Estimated by a model fitted to DFT

Formula  Theory  Remark  Ideal work of separation [J/m²]
Cu3Au-type NbIr$_{3}$(100)/rhombohedral Ni$_{3}$C(10$\bar{1}$4) interface  ML-estimated r2SCAN+rVV10  -  4.93
hexagonal Zr(10$\bar{1}$1)/monoclinic As$_{2}$Te$_{3}$(201) interface  ML-estimated r2SCAN+rVV10  this method failed a lab check: work of separation  3.26